Output of a DFT surrogate

formula; symmetry; case; functional; remark; result
orthorhombic ScAlSi; Cmcm; (111) surface; an ML model of the study of adsorption in HSE06 (starting from r²SCAN+rVV10's structures); -; hydrogen adsorption energy calculated with the HSE06 hybrid functional -0.3 eV
triclinic Rb2WO2F4; P1; temperature: 300; ML-r2SCAN; -; isotropic average of the lattice thermal conductivity tensor at 300 K without isotopic disorder (phonon Boltzmann equation, r2SCAN meta-GGA) 0.6 W/(m K)
hexagonal copper scandium oxide; P63/mmc; point defect Mn_Sc, growth conditions most conducive to defect formation; ML-r²SCAN with HSE06 band edges; further charges may be stable; E_form (EF at midgap) 0.4 eV
crystalline V3AlN4 in contact with amorphous ZrO2, with 7 interfacial O atoms per nm²; -; -; ML-r2SCAN; a learned potential made the glass; rigid work of separation 4.5 J m-2
HoZnAsO; P4/nmm; (110) surface; ML-r²SCAN+rVV10; 4f levels left out; VBM depth below vacuum 3.9 eV
ZnTi2MoO8; P2/c; (010) surface, from the bulk band edges; ML-HSE06; -; VBM depth below vacuum 8.5 eV
Mg3P2(110) with a LaCuO2(01-12) overlayer; -; -; ML-r²SCAN+rVV10 with HSE06 band edges; -; valence-band offset (film minus the substrate) -1.1 eV
junction between In0.25Ga0.75As and Al0.9375Ga0.0625As, strained to GaAs (001); -; -; ML-HSE06+SOC; this method failed a lab check; valence-band offset (first layer minus the second layer) 0.6 eV
monoclinic CsGaHNb3O10; P2/c; -; ML-r2SCAN; -; predicted band gap Eg 3.6 eV
a-Ge31Se61Te8; -; -; ML-r²SCAN+D3; a learned potential made the glass; predicted Eg (without band tails) 1.6 eV
triclinic Ba2Ni17; P-1; -; ML-r2SCAN; -; modulus of rigidity (G) 52 GPa
NBr3; I-43m; -; ML-r²SCAN+rVV10; -; E_f 0.2 eV atom⁻¹
amorphous Ti34B33Ta33 oxide; -; -; ML-r²SCAN with HSE06's shift; "a learned potential made the glass; this method failed a lab check"; predicted Tauc-plot optical bandgap 4.4 eV
cubic Er2MgSe4; Fd-3m; point defect Zr_Er; ML-r²SCAN+rVV10 with HSE06 band edges; "further charges may be stable; 4f levels left out"; acceptor ionization energy (−1/0) 2.4 eV
rhombohedral Sr2TbSc3Te8; R3m; -; ML-r²SCAN and r²SCAN+rVV10; -; total (electronic + ionic) dielectric constant 15
rhombohedral Y3O3SeF; R-3m; -; ML-r²SCAN+rVV10; -; hole effective mass 1.0 m_e